Compound & Symmetry & System & Theory & Remark & Result \\
\hline
a-SiO2/(Ta,Pa)O_x/a-HfO2 (Ta:Pa = 75:25 in the interlayer) & - & - & ML-DFT (r2SCAN) & a learned potential made the glass; this method failed a lab check; the HfO2 is largely crystalline & threshold voltage shift -0.211 V \\
ZnGaAlSiAs4 & I-4 & - & ML-HSEsol & - & predicted band gap E_g 1.81 eV \\
Ca9Ti3Cu3SnO19 & C2 & - & ML-hybrid DFT (HSE06) & - & predicted band gap E_g 1.72 eV \\
CdTi6N4 & Cmcm & (010) surface & ML-DFT (r2SCAN) & - & E_vac − E_F 3.86 eV \\